Estimated by a model fitted to DFT

ML-HSE06 predicts that the Sr_Al–V_Al complex in the -4 charge state in θ-Al2O3 has a diffusion barrier of 2.98 eV.

estimated HSE06 gives Sn interstitial [+4] in CaF2 (fluorite-type) an energy barrier for diffusion (excluding formation) of 2.63 eV.